## Pnma IrGe(101) on R-3m RbNdO2(0001)
ML-r2SCAN+rVV10 with HSE06 band edges results
remark: this method failed a lab check; 4f levels left out
electron injection barrier: 4.13 eV

## Fd-3m YNi2(111) on I4/mmm Ba2HfS4(001)
ML-r2SCAN+rVV10 with HSE06 band edges results
remark: this method failed a lab check
electron injection barrier: -0.83 eV

## MgB2 on Ga2AsSb(110)
ML-r²SCAN results
interface energy: 0.84 J/m2

## Zn8GaSn7Sb16 (zinc gallium tin antimonide) (space group I-4), (101)-oriented surface
ML-r²SCAN results
E_surf: 0.56 J/m2

## ordered Zn2.5Cd2.5GeB2O10 (space group P-1), neutral oxygen monovacancy (V_O), O-rich growth conditions
ML-r2SCAN+U results
formation enthalpy: 3.77 eV

## amorphous Ta54Si35Sc11 oxide
an ML model of a learned potential results
dens.: 5.01 g/cc

## HfPa2O6 (hafnium protactinium oxide) (space group P-31m)
ML-r2SCAN+rVV10 results
bulk modulus B_0: 210 GPa

## CsFeC2O6 (space group R-3)
ML-HSE06 results
predicted VBM–CBM gap: 3.48 eV